compound	space group	case	method	remark	result
amorphous Sn90Zr7Cu3 oxide	-	-	ML-r²SCAN+rVV10	a learned potential made the glass	dens. 6.5 g cm⁻³
RbScS₂	R3̄m	-	ML-r²SCAN	-	shear modulus G 33 GPa
In0.0625Al0.6875Ga0.25N/In0.1875Al0.8125N on GaN(0001)	-	-	ML-HSE06+SOC	this method failed a lab check	conduction band lineup (second layer measured from the first layer) -0.3 eV
Sr8Ge21As3Pd8	Imm2	-	ML-r²SCAN+rVV10	-	predicted band gap 0.0 eV
a-Ga₈₃Sb₁₇ (at.%)	-	-	an ML model of a learned potential	-	dens. 5.0 g cm⁻³
CaSrTiO₄	I4mm	-	ML-r²SCAN+U and HSE06	-	ε_∞ 4.3
CsLiF2	I4/mcm	Li vacancy	ML-r²SCAN with HSE06 band edges	further charges may be stable	(0/−) level relative to the valence band maximum 2.3 eV
crystalline Mo3WC4 on amorphous Al2O3	-	-	ML-r²SCAN	a learned potential made the glass	rigid work of separation 0.9 J/m²
β-Al1.5Ga0.5O3/β-Ga2O3 on β-Al0.5Ga1.5O3(−201)	-	-	an ML model of a dielectric-dependent hybrid+SOC	this method failed a lab check	conduction band lineup (second layer measured from the first layer) -1.3 eV
SeOF₂ (seleninyl fluoride)	Pnna	-	ML-r²SCAN+rVV10	-	hole effective mass m_p* 2.8 m_0
LaAlₓY₁₋ₓO₃ (x = 0.5)/BaTiO₃, pseudomorphic on BaHf₀.₂₅Ti₀.₇₅O₃(001)	-	-	an ML model of a dielectric-dependent hybrid+SOC	this method failed a lab check	conduction band lineup (second layer measured from the first layer) -3.2 eV
Ag₃Au₃Ge₁₀Cu₁₂	C2	(001) facet	ML-r²SCAN+rVV10	-	surface energy γ 1.0 J/m²
non-crystalline Y₂O₃–SiO₂–La₂O₃ (36.4 mol% Y₂O₃, 57.1 mol% SiO₂, 6.4 mol% La₂O₃)	-	-	ML-r²SCAN	a learned potential made the glass	ΔE_f -3.5 eV atom⁻¹
Bi(0001) on MgGa₂O₄(001) (spinel type)	-	-	ML-r²SCAN+rVV10 with HSE06 band edges	-	electron barrier height 1.6 eV
NaLiS	C2	antisite Na on the Li sublattice, Δμ at the growth limit of lowest defect ΔH_f	ML-r²SCAN with HSE06 band edges	further charges may be stable	midgap formation energy 0.2 eV
Be₂GeO₄	Pmn2₁	-	ML-r²SCAN, quasi-harmonic to first order	-	mean linear thermal expansion coefficient at 300 K from r2SCAN 5 ppm/K
SbNiO₄	I4₁md	(102) facet	ML-r²SCAN+U+rVV10	-	E_vac − E_VBM 7.3 eV
Ge₁₋ₓSnₓ (x = 0.125)/Si₁₋ₓGeₓ (x = 0.4375), pseudomorphic on Si(001)	-	-	ML-HSE06+SOC	this method failed a lab check	valence band lineup (first layer measured from the second layer) 0.9 eV
BiTa₇O₁₉	P6̄c2	Au-on-Ta substitution	ML-HSE06	further charges may be stable	(0/−) level relative to the valence band maximum 1.3 eV
TiNiP2	P63/mmc	(21-30) surface	ML-r²SCAN	-	surface energy γ 1.4 J/m²
BaMgSc₂Ta₄O₁₅	Immm	-	ML-HSE06	-	predicted band gap 4.5 eV
In0.875Al0.125As/InAs0.8125Sb0.1875 on InAs(001)	-	-	ML-HSE06+SOC	this method failed a lab check	conduction band lineup (second layer measured from the first layer) -0.1 eV
InAlP₂(001) contacted by HfSi	-	-	ML-r²SCAN	-	specific interfacial energy 0.6 J/m²
ScNi2 on BP(110)	-	-	ML-r²SCAN	-	specific interfacial energy 0.9 J/m²